Estimates, from a fitted model

Columns: ML-estimated band-gap energy [eV]; ML-estimated volume per atom V₀ [Å³]; ML-estimated melting temperature [K]; ML-estimated θ_D [kelvin]
Mg2Cl2(SO5)3 = 7.1, 14.0, 663, 359
TlBi0.68Sb0.32Te2 = 0.10, 33, 894, 158
Fe(CuSe)3 = 0.48, 18.5, 1006, 235
TlAs2HO7 (P21/c, No. 14) = 3.2, 13.0, 826, 272
Sm2GeTeO4 = 2.3, 16.3, 1835, 324
Rb5K6(BO2)11 = 5.8, 15.0, 1123, 304
TlBi0.1Sb0.9S2 = 1.5, 27, 762, 153
KSr3Se3O8 = 4.5, 16.7, 1222, 300